Formula, Symmetry, Functional, Electron effective mass [m_e]
NaPb2As5O15, Cm, ML-r2SCAN, 0.96
KGd3MgHfO8, P1, "ML-r2SCAN, without spin-orbit coupling, over all directions", 3.5
C16H12Cl2O4, "P-1, no. 2", ML-r2SCAN+rVV10, 5.5
Tl2Al3ScRb2Se12, "P-31c, no. 163", ML-r2SCAN, 0.92